Machine-learning estimates, not calculations

Crystal & Symmetry & Case & Functional & Remark & Result \\
\hline
4H-SiC & - & nearest-neighbour pair of one Cl atom in place of a host C atom and Br on the C sublattice & surrogate HSE06 & shallow levels aren't counted & thermodynamic charge transition level (+4/+3) from the valence band 1.34 eV \\
α-quartz SiO2 & - & nearest-neighbor pair of interstitial O and a B_Si substitution & ML-predicted HSE06 & shallow levels aren't counted & transition level for -1/-3 relative to the VBM 5.49 eV \\
BN & F-43m & sulfur replacing a nitrogen atom paired with an extra, interstitial nitrogen atom & surrogate HSE06 & shallow levels aren't counted & transition level for +1/0 relative to the VBM 1.5 eV \\
C-type Y2O3 & - & complex of a single Ag atom replacing Y and one O atom in an interstitial position at nearest-neighbour separation & ML-predicted HSE06 & shallow levels aren't counted & +1/0 charge-state transition energy above the VBM 0.85 eV \\
hexagonal GeO2 & - & N_O-Cu_i pair & surrogate HSE06 & shallow levels aren't counted & location of ε(+3/+2) above the valence band edge 0.15 eV \\
tetragonal SnO & - & C on the Sn site adjacent to a vanadium interstitial & ML-predicted HSE06 & shallow levels aren't counted & (3+/2+) thermodynamic transition level above the valence band edge 0.44 eV \\
hexagonal La2O3 & - & missing La atom next to a Mn_i interstitial & ML-predicted HSE06 & shallow levels aren't counted & ε(-1/-2) referenced to the valence band edge 3.45 eV \\
polar orthorhombic HfO2 & - & nearest-neighbour configuration of one K atom in place of a host Hf atom and Cd substituting for Hf & ML-HSE06 & shallow levels aren't counted & (-3/-5) level measured from the valence band maximum 2.37 eV \\
fluorite CeO2 & - & one Zr atom in place of a host Ce atom in the first coordination shell of As substituting for O & surrogate HSE06 & shallow levels aren't counted & transition level for +7/+5 relative to the VBM 0.92 eV \\
HfZrO4 & Pc & Fe replacing a Hf atom beside Al at a Hf site, an ordered alloy & ML-estimated HSE06 & shallow levels aren't counted & +1/0 thermodynamic level (from VBM) 0.78 eV \\
theta-Al2O3 & C2/m & nearest-neighbor pair of a tantalum atom occupying an aluminum site and a lutetium atom occupying an aluminum site & surrogate HSE06 & shallow levels aren't counted & transition level above valence band (-1/-2) 6.35 eV \\
zinc-blende InP & - & 1NN complex of As occupying one In site with Zn on the In sublattice & ML-estimated HSE06 & shallow levels aren't counted & transition level above valence band (+1/0) 0.89 eV \\